Surrogate-model predictions

ML-estimated r2SCAN+rVV10 predicts that hexagonal Ta₂GaC(0001) on a hexagonal CdS(101̄0) substrate (remark: this method failed a lab check: work of separation) has a work per unit area to separate the interface into two free surfaces of 2.3 J m⁻².